Al2O3 with a SrTc overlayer by ML-r2SCAN meta-GGA (remark: a learned potential made the glass) -> work of separation with slabs frozen at the interface geometry 2.16 J m⁻²
ZrO2 with a SrTa overlayer by ML-r2SCAN meta-GGA (remark: a learned potential made the glass) -> work of separation with slabs frozen at the interface geometry 2.91 J m⁻²
Al2O3 with a Mo3Lu overlayer, with 2 interfacial O atoms per nm² by ML-r2SCAN meta-GGA (remark: a learned potential made the glass) -> work of separation with slabs frozen at the interface geometry 3.04 J m⁻²
ZrO2 with a Pt3Ag overlayer by ML-r2SCAN meta-GGA (remark: a learned potential made the glass) -> work of separation with slabs frozen at the interface geometry 1.21 J m⁻²
Al2O3 with an In3Ta overlayer by ML-r2SCAN meta-GGA (remark: a learned potential made the glass) -> work of separation with slabs frozen at the interface geometry 0.51 J m⁻²
crystalline W3Ta on amorphous HfSiO4 with 2 O/nm² between them by ML-r2SCAN meta-GGA (remark: a learned potential made the glass) -> work of separation with slabs frozen at the interface geometry 1.83 J m⁻²
Al2O3 with a crystalline TiN overlayer, with 4.5 interfacial O atoms per nm² by ML-r2SCAN meta-GGA (remark: a learned potential made the glass) -> work of separation with slabs frozen at the interface geometry 4.01 J m⁻²
ZrO2 with a crystalline MoZrC2 overlayer, with 7 interfacial O atoms per nm² by ML-r2SCAN meta-GGA (remark: a learned potential made the glass) -> work of separation with slabs frozen at the interface geometry 3.12 J m⁻²
SiO2 with a crystalline MoScN2 overlayer by ML-r2SCAN meta-GGA (remark: a learned potential made the glass) -> work of separation with slabs frozen at the interface geometry 1.02 J m⁻²
Al2O3 with a crystalline CuZn overlayer, with 7 interfacial O atoms per nm² by ML-r2SCAN meta-GGA (remark: a learned potential made the glass) -> work of separation with slabs frozen at the interface geometry 3.09 J m⁻²
IrTl on amorphous SiO2 by ML-r2SCAN meta-GGA (remark: a learned potential made the glass) -> work of separation with slabs frozen at the interface geometry 0.10 J m⁻²
crystalline Ru3Ni on amorphous ZrO2 with 7 O/nm² between them by ML-r2SCAN meta-GGA (remark: a learned potential made the glass) -> work of separation with slabs frozen at the interface geometry 1.74 J m⁻²
SiO2 with a Mo3Ru overlayer by ML-r2SCAN meta-GGA (remark: a learned potential made the glass) -> work of separation with slabs frozen at the interface geometry 1.61 J m⁻²
SiO2 with a Be3Ta overlayer by ML-r2SCAN meta-GGA (remark: a learned potential made the glass) -> work of separation with slabs frozen at the interface geometry 2.27 J m⁻²
SiO2 with a Re3Cd overlayer by ML-r2SCAN meta-GGA (remark: a learned potential made the glass) -> work of separation with slabs frozen at the interface geometry 0.47 J m⁻²
Al2O3 with a Ca3Hf overlayer, with 2 interfacial O atoms per nm² by ML-r2SCAN meta-GGA (remark: a learned potential made the glass) -> work of separation with slabs frozen at the interface geometry 3.05 J m⁻²
HfSiO4 with a crystalline Ta3ZrC4 overlayer, with 2 interfacial O atoms per nm² by ML-r2SCAN meta-GGA (remark: a learned potential made the glass) -> work of separation with slabs frozen at the interface geometry 2.41 J m⁻²
SiO2 with a RhW overlayer by ML-r2SCAN meta-GGA (remark: a learned potential made the glass) -> work of separation with slabs frozen at the interface geometry 0.97 J m⁻²
Al2O3 with a NiNb overlayer by ML-r2SCAN meta-GGA (remark: a learned potential made the glass) -> work of separation with slabs frozen at the interface geometry 2.23 J m⁻²
TiBi on amorphous Al2O3 by ML-r2SCAN meta-GGA (remark: a learned potential made the glass) -> work of separation with slabs frozen at the interface geometry 0.54 J m⁻²
ZrO2 with a crystalline PdN overlayer, with 2 interfacial O atoms per nm² by ML-r2SCAN meta-GGA (remark: a learned potential made the glass) -> work of separation with slabs frozen at the interface geometry 2.46 J m⁻²
ZrO2 with a Cr3Mo overlayer by ML-r2SCAN meta-GGA (remark: a learned potential made the glass) -> work of separation with slabs frozen at the interface geometry 3.18 J m⁻²
Pd3Ba on amorphous HfO2 by ML-r2SCAN meta-GGA (remark: a learned potential made the glass) -> work of separation with slabs frozen at the interface geometry 1.77 J m⁻²
SiO2 with a SnMo overlayer by ML-r2SCAN meta-GGA (remark: a learned potential made the glass) -> work of separation with slabs frozen at the interface geometry 0.04 J m⁻²
ZrO2 with a Rh3Ru overlayer by ML-r2SCAN meta-GGA (remark: a learned potential made the glass) -> work of separation with slabs frozen at the interface geometry 1.82 J m⁻²
SiO2 with a Ti3Zr overlayer by ML-r2SCAN meta-GGA (remark: a learned potential made the glass) -> work of separation with slabs frozen at the interface geometry 3.45 J m⁻²
Al2O3 with a largely disordered Zn3Pt overlayer, with 4.5 interfacial O atoms per nm² by ML-r2SCAN meta-GGA (remark: a learned potential made the glass) -> work of separation with slabs frozen at the interface geometry 2.91 J m⁻²
HfSiO4 with a crystalline Zr3ScC4 overlayer by ML-r2SCAN meta-GGA (remark: a learned potential made the glass) -> work of separation with slabs frozen at the interface geometry 2.72 J m⁻²
ZrO2 with an IrNb overlayer, with 4.5 interfacial O atoms per nm² by ML-r2SCAN meta-GGA (remark: a learned potential made the glass) -> work of separation with slabs frozen at the interface geometry 3.95 J m⁻²
SiO2 with a TaSi overlayer by ML-r2SCAN meta-GGA (remark: a learned potential made the glass) -> work of separation with slabs frozen at the interface geometry 0.70 J m⁻²
HfO2 with an InNi overlayer, with 7 interfacial O atoms per nm² by ML-r2SCAN meta-GGA (remark: a learned potential made the glass) -> work of separation with slabs frozen at the interface geometry 2.61 J m⁻²
Al2O3 with a Mn3Tc overlayer by ML-r2SCAN meta-GGA (remark: a learned potential made the glass) -> work of separation with slabs frozen at the interface geometry 2.13 J m⁻²